A neutral N vacancy in Hf3Ta4TiN4 (Immm) (N-rich) was studied in ML-DFT-r2SCAN, where its unrelaxed formation energy equals 3.95 eV.
Within ML-r2SCAN+U shifted to the HSE06 gap, tetragonal CuCo2Br6 (P-4m2) is found to have a refractive index at 589 nm (across c) of 2.16.
GaFeS3 (C2/c) was studied in ML-DFT-r2SCAN, where its mean sound speed equals 2.89 km/s.
cubic MnNiGe2 (Fm-3m) was studied in ML-DFT-r2SCAN, where its absorption of a small sphere in water (400 to 700 nm) equals 14.0 μm²/μm³.
Within ML-DFT-r2SCAN, orthorhombic Ac(CO3)(OH) (P2_12_12_1) is found to have a mean phonon frequency of 660 cm-1.
Within ML-r2SCAN+rVV10, monoclinic Gd15At6C6Cl4F27 (P2/c) is found to have a magnetisation of 0.003 T.
Within ML-r2SCAN+rVV10, tetragonal Rb2CaZnAs2 (P-4m2) is found to have an electron mass (along c) of 0.212 m_e.
Within ML-DFT-r2SCAN, orthorhombic ordered Zr1.5Ti0.5As (Immm) is found to have an interband ε2 (3 eV) of 13.2.
tetragonal Sc2CuPt3Si4 (P-4m2) was studied in ML-DFT-r2SCAN, where its cohesive energy equals 5.68 eV/atom.
Within ML-r2SCAN+rVV10 and r2SCAN, monoclinic ZrAlS6 (Pm) is found to have a largest longitudinal d of 2.4 pC/N.
triclinic MnGa2SeS3 (P1) was studied in ML-DFT-r2SCAN, where its transverse sound speed equals 2.47 km/s.
Within ML-r2SCAN+U shifted to the HSE06 gap, Li5Co3F14 (P21/c) is found to have a Abbe number of 29.8.
Na2FeRh3O8 (R-3m) was studied in ML-r2SCAN+U, where its unscreened plasma energy of free electrons equals 0.93 eV.
Within ML-DFT-r2SCAN, orthorhombic Hf3NbAs (Cmcm) is found to have a daylight through a 10 nm film of 21.6 %.
rhombohedral Mg2Si6SnPt9W2 (R-3m) was studied in ML-DFT-r2SCAN, where its resistivity times mean free path along best axis equals 22.2 ×10⁻¹⁶ Ω m².
Within ML-DFT-r2SCAN, monoclinic V3MoFe (C2/m) is found to have an elastic constant (C13) of 101 GPa.